Estimates, from a fitted model

Columns: ML-estimated band gap [electronvolts]; ML-estimated Debye temperature [kelvin]
As$_{0.2}$P$_{0.8}$ | 0.28 290
P$_{0.85}$V$_{0.15}$O$_3$ | 2.87 410
Cd$_2$SiSnP$_4$ | 1.85 323
RuS1.95O0.01 | 1.38 548
Ba$_3$Cl$_6$I$_2$Pd | 2.37 160
Tl$_2$Ag$_6$Ba$_3$Si$_4$Se$_{15}$ | 1.97 175
La2NaSbO6 | 4.16 406
VBiS4 | 0.83 213
Cs$_2$Sn$_{0.91}$In$_{0.1}$I$_{5.9}$ | 1.21 97.8
BeCa$_2$As$_2$ | 1.49 353
NbAg(IO4)2 | 2.84 279
Ba$_3$Sc$_{1.8}$V$_{0.2}$O$_5$S | 2.75 339
Y2Zn0.05Ni0.95MnO6 | 1.70 487
Cs$_3$Bi$_{1.25}$Lu$_{0.75}$Br$_9$ | 2.84 124
FeP$_{1.96}$Sn$_{0.04}$ | 0.29 727
Cs$_2$AgBiBr$_{2.33}$I$_{3.67}$ | 2.06 123
EuZn$_{1.96}$Cd$_{0.04}$Sb$_2$ | 0.45 206
Cu0.75Ta0.25As | 1.39 251
BaAl$_2$S$_4$ (barium aluminum sulfide) | 5.01 291
Sn$_2$CI$_2$O$_3$ | 2.57 158
Rh$_2$SnS$_5$ | 1.01 329
Sr0.3Ca0.288Zr0.012MoPb0.4O4 | 3.44 313
Al$_6$O$_{12}$SZn$_4$ | 5.45 560
KFe2Se1.2S1.8 | 0.70 211
Sr$_{0.1}$Sm$_{0.9}$VO$_3$ | 1.39 480
Cs3Pr2ErGe2S10 | 3.01 211
La$_{0.26}$N$_{0.66}$O$_{2.28}$Ti$_{1.74}$ | 0.40 626
Cu$_3$TlGeSe$_4$ | 1.26 208
Cu$_{1.95}$ZnGe$_{0.296}$P$_{0.074}$Si$_{0.64}$Se$_4$ | 1.78 269
Zn$_6$Dy$_3$As$_7$ | 0.64 289
Cu0.99Ga1.01Se2.1 | 1.65 264
Cr$_2$ZnRb$_2$S$_5$ | 1.70 264